# Estimates from a network trained on simulations

crystal  theory  remark  unrelaxed work of separation [J/m²]
Ag3Cu/a-HfSiO4 stack  ML-DFT-r2SCAN  a learned potential made the glass  0.39
RuLu/a-ZrO2 stack  ML-DFT-r2SCAN  a learned potential made the glass  3.96
Al3Os/a-Al2O3 stack  ML-DFT-r2SCAN  a learned potential made the glass  1.77
Ir3Nb/a-HfSiO4 stack  ML-DFT-r2SCAN  a learned potential made the glass  1.44
Y3Nb/a-HfO2 stack, interfacial oxygen 2 nm⁻²  ML-DFT-r2SCAN  a learned potential made the glass  3.90
crystalline TlTiN2/a-HfO2 stack  ML-DFT-r2SCAN  a learned potential made the glass  1.69
Mo3Ta on amorphous ZrO2 with 4.5 O/nm² between them  ML-DFT-r2SCAN  a learned potential made the glass  3.29
crystalline HfAlN2/a-Al2O3 stack  ML-DFT-r2SCAN  a learned potential made the glass  2.59
crystalline TaAl/a-HfO2 stack, interfacial oxygen 4.5 nm⁻²  ML-DFT-r2SCAN  a learned potential made the glass  3.00
Ni3Ag/a-ZrO2 stack  ML-DFT-r2SCAN  a learned potential made the glass  1.07
Tc3Ru/a-HfSiO4 stack  ML-DFT-r2SCAN  a learned potential made the glass  1.44
Sb3Hf/a-Al2O3 stack  ML-DFT-r2SCAN  a learned potential made the glass  0.57